Estimated by a model fitted to DFT

[ML-estimated HSE] sinoite (Si2N2O), In_Si–P_Si complex (remark: shallow levels aren't counted): ε(0/-2) − Ev = 5.27 eV
[estimated HSE] ferroelectric orthorhombic HfO2, Be_i–K_i complex: complex binding energy (Fermi energy at mid-gap, energy cost of separating the pair) = -0.14 eV
[ML-estimated HSE] α-Al2O3 (space group R-3c, no. 167), As_O–Se_O complex (remark: shallow levels aren't counted): Ec − ε(+1/0) = 4.91 eV
[estimated HSE] monoclinic Ga2O3, C_O–I_O complex (remark: shallow levels aren't counted): ε(+5/+3) − Ev = 1.85 eV